{"compound": "tetragonal TaZr2CN", "space_group": "P4/nmm, tetragonal", "system": "(001) facet", "method": "ML-r²SCAN", "surface energy [J/m²]": 1.61}
{"compound": "1L-SnSe2 on a zirconium silicon selenide electrode", "method": "ML-r2SCAN+rVV10", "unrelaxed work of separation [J/m²]": 0.25}
{"compound": "orthorhombic InIr2Sr2", "space_group": "Immm, orthorhombic", "method": "ML-r²SCAN", "energy of formation [eV per atom]": -0.40}
{"compound": "cubic ordered In0.75Al0.25As", "space_group": "P-43m, cubic", "system": "Al and In on each other's sites, charge: 0", "method": "ML-r2SCAN+rVV10", "energy to exchange two nearby atoms [eV]": -0.07}